Estimated by a model fitted to DFT

ML-predicted r²SCAN+rVV10 predicts that orthorhombic Nb3B4 (001) grown on hexagonal ruthenium (10-10) has an ideal work of separation (W_sep) of 5.32 J/m².

ML-predicted r²SCAN+rVV10 gives Fm-3m Li2Te(111) on Fm-3m NaF(100) an ideal work of separation (W_sep) of 0.39 J/m².

ML-predicted r²SCAN+rVV10 gives cubic TmAu (100) grown on B1 holmium nitride (100) (remark: this method failed a lab check: work of separation) an ideal work of separation (W_sep) of 2.62 J/m².

ML-predicted r²SCAN+rVV10 predicts that P213 PdGa(100) on Fm-3m Co(100) has an ideal work of separation (W_sep) of 3.51 J/m².

ML-predicted r²SCAN+rVV10 gives I41/amd Sn(110) on Cmcm ZrSi2(001) an ideal work of separation (W_sep) of 1.55 J/m².

ML-predicted r²SCAN+rVV10 predicts that orthorhombic platinum dioxide (110) grown on rhombohedral LaCuO2 (01-12) has an ideal work of separation (W_sep) of 1.79 J/m².

ML-predicted r²SCAN+rVV10 gives I-42d ZnCN2(110) on Cmc21 K2Se3(110) an ideal work of separation (W_sep) of 0.44 J/m².

ML-predicted r²SCAN+rVV10 gives Pm-3m MgAg(100) on P4/mbm Hf3Si2(100) an ideal work of separation (W_sep) of 2.78 J/m².

ML-predicted r²SCAN+rVV10 gives cubic titanium nitride (100) grown on body-centered cubic sodium (110) an ideal work of separation (W_sep) of 0.49 J/m².

ML-predicted r²SCAN+rVV10 gives B1 lithium fluoride (100) grown on cubic cobalt(II,III) oxide (100) an ideal work of separation (W_sep) of 0.9 J/m².

ML-predicted r²SCAN+rVV10 predicts that tetragonal VNi3 (112) grown on monoclinic bismuth vanadate (11-1) (remark: this method failed a lab check: work of separation) has an ideal work of separation (W_sep) of 1.65 J/m².

ML-predicted r²SCAN+rVV10 gives orthorhombic Nb3B4 (001) grown on Fe2P-type palladium silicide (0001) an ideal work of separation (W_sep) of 4.19 J/m².

ML-predicted r²SCAN+rVV10 gives cubic MgAu (111) grown on tetragonal ditungsten boride (001) an ideal work of separation (W_sep) of 3.02 J/m².

ML-predicted r²SCAN+rVV10 predicts that P-62m Pt2Ge(10-11) on Fm-3m AgBr(110) (remark: this method failed a lab check: work of separation) has an ideal work of separation (W_sep) of 1.17 J/m².

ML-predicted r²SCAN+rVV10 predicts that hexagonal Ti2InN (0001) grown on hexagonal Hf5Al3N (0001) has an ideal work of separation (W_sep) of 4.35 J/m².

ML-predicted r²SCAN+rVV10 gives hexagonal tantalum disilicide (0001) grown on tantalum nitride (10-10) (P-6m2) an ideal work of separation (W_sep) of 2.62 J/m².